| crystal | symmetry | functional | remark | result |
|---|---|---|---|---|
| Mg3Fe2Ge3O12 | Ia-3d | ML-r2SCAN+U | without LO-TO splitting | top optical phonon 863 cm⁻¹ |
| amorphous 85.7SiO2-8.6Al2O3-5.7La2O3 (mol%) | - | ML-r2SCAN+rVV10 | a learned potential made the glass | formation energy -3.08 eV/atom |